Rough figures, taken from calculations and perturbed at random

diamond cubic Si in Fd-3m, S on Si's site next to Zn on Si's site | approximate DFT-HSE06 | binding energy E_b for S_{Si}²⁺ + Zn_{Si}⁻ → (S_{Si}-Zn_{Si})⁺ (> 0 is attractive): 1.98 eV